- 1L-PtSe2/Au(111) interface: ML-r²SCAN+rVV10 unrelaxed work of separation W_sep 0.80 J/m²
- CrSi3 [P6_222]: ML-r²SCAN (remark: without LO-TO splitting) highest-frequency Γ mode without LO–TO splitting 474 cm⁻¹
- non-crystalline La0.55Al0.45O1.186N0.209: ML-r²SCAN (remark: a learned potential made the glass) static relative permittivity 19.3
- MgAs4(100) (P4_12_12)/Ca2Nb2O7(110) (Fd-3m): ML-r²SCAN+rVV10 with HSE06 band edges Ev(film) - Ev(substrate) 2.08 eV
- MnBe10Ga6Co6Mo [R3]: ML-r²SCAN predicted Eg 0.00 eV
- MgCd2Br6 [C2/m]: ML-r²SCAN+rVV10 predicted Eg 3.59 eV
- (01-12) V4CoSn5P10O40 surface [P3m1]: ML-r²SCAN+U ionization energy 6.30 eV
- GaAs0.625P0.375/Al0.75Ga0.25As0.875P0.125 heterojunction, pseudomorphic on GaP(110): ML-HSE06 + SOC (remark: this method failed a lab check) Ev(first layer) - Ev(second layer) 0.28 eV